# Neural-network predictions

We ran an ML model of a learned potential on amorphous Al48Mg21Si19La12 oxide and found that its density is 3.33 g/cm³. When I vacancy in Na2GaIO6 (space group P21/c) is calculated with ML-DD-RSH-CAM (remark: further charges may be stable), the transition level above valence band (0/-1) is 3.10 eV. When the β-AlGaO3/β-(AlxGa1−x)2O3 (x = 0.75) interface grown on β-Ga2O3(010) is calculated with an ML model of a dielectric-dependent hybrid + SOC (remark: this method failed a lab check), the electron barrier from the first layer into the second is 0.38 eV. When F6KTa (space group R-3, #148) is calculated with ML-DFT-r2SCAN, the electronic permittivity by r2SCAN is 2.06. When the (130) surface of Cu3B2S (space group Cmcm) is calculated with ML-r²SCAN+rVV10, the surface energy is 0.76 J/m2. When YB12 on F-terminated diamond(111) is calculated with ML-r²SCAN with HSE06 band edges (remark: this method failed a lab check), the electron barrier is 0.69 eV. We ran ML-DFT-r2SCAN on the (10-10) surface of Sr6Cd2SeS7 (space group P3m1) and found that its surface energy is 0.68 J/m2. We ran ML-r²SCAN+rVV10 on Ba4N4Si (space group P42/nmc, #137) and found that its hole mass is 1.26 m_e.